Estimates, from a fitted model

Columns: ML-estimated volume per atom [Å³]; ML-estimated thermal conductivity κ [W/(cm K)]; ML-estimated highest Raman-active frequency [cm^-1]
SnYbKSe4 (No. 14): 29.5 0.009 241
NiOsO3: 10.00 0.08 652
Ba3Ta2Zn0.79Cd0.21O9: 13.89 0.022 820
MoZr4Gd: 23.1 0.10 221
CsYbO2: 18.15 0.025 508
Ga3Li9As8O29: 11.89 0.030 952
SrCeRhO4: 13.57 0.024 646
Eu3TaP3O: 22.8 0.019 450